## K₃Au₄Te₄ [Pbam, No. 55]
ML-r²SCAN results
density: 6.82 g/cm³